crystal, theory, remark, work of separation [J/m²]
AgMg(110) coating on ilmenite-type ZnTiO₃(101̄4), ML-r²SCAN+rVV10, this method failed a lab check, 1.36
Al₃Sc(111) coating on Ta-terminated TaN(0001) (tungsten carbide type), ML-r²SCAN+rVV10, this method failed a lab check, 4.27
Al₃Sc(111) coating on rock salt-type LiF(001), ML-r²SCAN+rVV10, this method failed a lab check, 0.29
Bi(0001) coating on anti-anatase-type Mo₂N(100), ML-r²SCAN+rVV10, this method failed a lab check, 1.31
Fe(110) coating on Ti-terminated 312 MAX-type Ti₃SiC₂(0001), ML-r²SCAN+rVV10, this method failed a lab check, 4.79
Zr(0001) on B-ended ScB2(0001) (aluminium diboride structure), ML-r²SCAN+rVV10, this method failed a lab check, 6.35
Bi(0001) coating on orthorhombic perovskite-type LaInO₃(010), ML-r²SCAN+rVV10, this method failed a lab check, 1.33
Sn(100) coating on MoSi-terminated A15-type Mo₃Si(001), ML-r²SCAN+rVV10, this method failed a lab check, 2.41
Na(110) coating on thortveitite-type Sc₂Si₂O₇(110), ML-r²SCAN+rVV10, this method failed a lab check, 0.52
Cu₃Au(111) coating on Zr-terminated 211 MAX-type Zr₂SnC(0001), ML-r²SCAN+rVV10, this method failed a lab check, 3.88
La(001) on Na2O(111) (antifluorite structure), ML-r²SCAN+rVV10, this method failed a lab check, 0.78
Nb(110) coating on B-type pentoxide-type Ta₂O₅(111), ML-r²SCAN+rVV10, this method failed a lab check, 2.22
Rh(001) coating on CrB-type VB(111), ML-r²SCAN+rVV10, this method failed a lab check, 5.50
Li(110) on RuO2(100) (rutile structure), ML-r²SCAN+rVV10, this method failed a lab check, 3.95
Pt3Sn(111) on Hf-ended SrHfO3(101) (orthorhombic perovskite structure), ML-r²SCAN+rVV10, this method failed a lab check, 1.37
Ca(111) coating on wurtzite-type ZnO(101̄0), ML-r²SCAN+rVV10, this method failed a lab check, 2.00
Sn(100) on B-ended Ta2B(001) (CuAl2 structure), ML-r²SCAN+rVV10, this method failed a lab check, 2.14
CuPd(110) coating on anti-anatase-type Mo₂N(101), ML-r²SCAN+rVV10, this method failed a lab check, 3.21
Ba(110) coating on rock salt-type LiCl(110), ML-r²SCAN+rVV10, this method failed a lab check, 0.41
Co(0001) coating on zircon-type ZrSiO₄(101), ML-r²SCAN+rVV10, this method failed a lab check, 1.33
Cu(111) coating on YB-terminated aluminium diboride-type YB₂(112̄1), ML-r²SCAN+rVV10, this method failed a lab check, 2.90
Pt(001) coating on ThH2-type Pt₂Si(112), ML-r²SCAN+rVV10, this method failed a lab check, 3.79
Ti(0001) coating on fluorite-type SrF₂(111), ML-r²SCAN+rVV10, this method failed a lab check, 0.85
Ga(010) coating on Ca-terminated orthorhombic perovskite-type CaSnO₃(010), ML-r²SCAN+rVV10, this method failed a lab check, 0.93